Wherever a method is named below, the value is a machine-learned estimate of what it would give, not a calculation or measurement. Some random noise has been added.

Question: For a single vanadium interstitial at the plane of contact between Cu (fcc) and Si(111) (remark: an idealized interface), what is the segregation energy (negative when the best interface site is more stable than a site inside the semiconductor) in ML-estimated r2SCAN? Answer: about -1.43 eV.
For the Mg(0001)/B-ended MgB2(0001) (aluminium diboride structure) stack with Si at a dose of 1.2e15 cm^-2 between the layers (remark: this method has passed no lab check, and failed one on pairs that react), ML-estimated r2SCAN+rVV10 gives the separation energy per unit area (after relaxation, impurity kept on the side that minimizes the energy) as 1.5 J/m2.
For SrTiO3 (I4/mcm) with a vacancy on the Ti sublattice sitting right next to Cl substituting for O, the neutral-pair binding energy at the ML-estimated HSE06 level of theory is about 4.6 eV.
In the case of the Si_Se substitutional defect paired with one Na atom in an interstitial position at nearest-neighbour distance in bulk 2H-WSe2, the association energy (energy released on pairing, with all species neutral) from ML-estimated HSE06 is 0.8 eV.
Q: What is the ML-estimated r2SCAN interfacial dopant segregation energy for the Ni_i defect in the interfacial region of amorphous Zr0.8Sc0.2O1.9/Ge(001) (remark: an idealized interface; a learned potential made the glass)? A: 0.2 eV.
As for the Pt3Sn(111)/O-ended delafossite-type PdCoO2(0001) stack with 0.83 ML of S between the layers (remark: not checked against measurements), the interfacial work of separation with ML-estimated r2SCAN comes out at about 0.07 J/m2.
We report the ML-estimated r2SCAN interfacial dopant segregation energy for Hf at an interstitial site at the interface of Ge(110) with an overlayer of Zr5Ge3 (remark: an idealized interface) as about -3.75 eV.
Modelling a complex of one vacancy and four Sn on adjoining lattice sites in Si with ML-estimated HSE06, one finds that the vacancy-dopant cluster binding energy (amount by which the neutral cluster lies below all its isolated neutral parts) is about 3.02 eV.
Estimated bulk-to-interface segregation energy for an interstitial Cr atom at the Si(111) face beneath a layer of K (remark: an idealized interface) (ML-estimated r2SCAN): about -1.0 eV.
ML-estimated r2SCAN predicts the segregation energy for an interface between amorphous TaYO4 and Si(001) containing a substitutional Ga atom (remark: an idealized interface; a learned potential made the glass) to be about 0.2 eV.
Going by ML-estimated HSE06, the interstitial trapping energy for the Al interstitial attached to a dopant-vacancy complex of composition S4V in Si (remark: all defects neutral) should be about 1.33 eV.
The ML-estimated HSE06 prediction for the attachment energy (one extra neutral interstitial joining a neutral cluster, positive if bound) of the complex formed when the C interstitial joins a dopant-vacancy complex of composition Bi4V in silicon is 1.3 eV.
Modelling interstitial Mn at the NiSi/Ge(110) interface (remark: an idealized interface) with ML-estimated r2SCAN, one finds that the interfacial dopant segregation energy is about -2.5 eV.
The entry for La2O3 (P-3m1) containing an extra Cr atom between lattice sites and a single Sb atom replacing La as nearest neighbours records the ML-estimated HSE06 binding energy (separated minus paired, all defects neutral) as 1.5 eV.
The value we adopt for the ML-estimated HSE06 pair stabilization energy (energy saved by combining two neutral defects into a neutral complex) of one P atom in place of a host Hf atom immediately neighbouring a single Cd atom replacing Hf in HfO2 (Pca21) is 5.1 eV.
